NaYSn [P-62m], (30-32) surface | ML-RPBE | ΔE_ads(OH) at the RPBE level -2.06 eV
iron(III) titanate (Fe₂TiO₅) [Cmc2₁], (110) slab | an ML model of the study of adsorption in HSE06+D4 (starting from r2SCAN's structures) | adsorption energy E_ads of CO calculated using HSE06 with the D4 dispersion correction -0.46 eV
Sc₃Pt₂Si₃ [Cmcm], (001) slab | an ML model of the study of adsorption in HSE06+D4 (starting from r2SCAN+rVV10's structures) | adsorption energy E_ads of CO calculated using HSE06 with the D4 dispersion correction -1.82 eV
Ag2FeGaTe4 [P3m1], (01-11) surface | ML-RPBE | Ead of O using RPBE 1.17 eV
Ru₂SiB₂ [I4/mmm], (103) slab | ML-RPBE | Ead of O using RPBE -0.82 eV
ZnFe2(SeO4)4 [P-1], (11-1) surface | ML-r2SCAN | E_ads of H₂O (r2SCAN) -1.02 eV
Mn₃AlN₂ [P6₃/mmc], (101̄0) slab | an ML model of the study of adsorption in HSE06+D4 (starting from r2SCAN's structures) | ΔE_ads of N (HSE06-D4) -0.86 eV
Sr2Ni4BiSb3 [P-4m2], (114) surface | ML-RPBE | Ead of H using RPBE -0.23 eV